ML-HSE06 predicts that Te vacancy in AgAlTe2 (I-42d) (remark: further charges may be stable) has an E(0/-) - E_VBM of 1.15 eV.
ML-r2SCAN predicts that the (010) surface of Sr4FeOsO8 (P-1) (from the bulk band edges) has an E_vac − E_VBM of 2.86 eV.
ML-r2SCAN with HSE06 band edges predicts that TiB2 in contact with 4H-SiC(000-1) (remark: this method failed a lab check) has an n-type SBH of 0.32 eV.
ML-r2SCAN+rVV10 with HSE06 band edges predicts that a film of trigonal AgScSe2(10-10) on rhombohedral AlF3(11-20) has a valence band offset of AgScSe2 with respect to AlF3 of 6.74 eV.
ML-r2SCAN+rVV10 with HSE06 band edges predicts that substitutional nitrogen on the sulfur site in YPSe3S (P-1, triclinic) (remark: further charges may be stable) has an E(0/-) - E_VBM of 0.84 eV.
ML-r2SCAN predicts that the (111) surface plane of Ti3IrC4 (C2/m, monoclinic) has a surface energy γ of 1.79 J m-2.
ML-r2SCAN gives the (010) surface plane of Fe5Ni3B7 (Cm, monoclinic) a surface energy γ of 2.41 J m-2.
ML-r2SCAN+rVV10 gives Sc(10-10)/ML antimonene a work per unit area to rigidly separate the interface of 5.47 J m-2.
ML-r2SCAN+rVV10 with HSE06 band edges gives a film of tetragonal LaCuOS(102) on cubic InP(100), fit 2 a valence band offset of LaCuOS with respect to InP of -0.12 eV.
ML-BEEF-vdW, on RPBE's structures predicts that the (110) surface plane of Fe2BeGe (Fm-3m, cubic) has an E_ads(N) from BEEF-vdW of -1.00 eV.
ML-r2SCAN predicts that Sn in contact with ZnSe(110) has an areal energy density of the interface of 0.45 J m-2.
ML-r2SCAN predicts that a-ZrO2 with a TlRh overlayer (remark: a learned potential made the glass) has an unrelaxed Wad of 0.32 J m-2.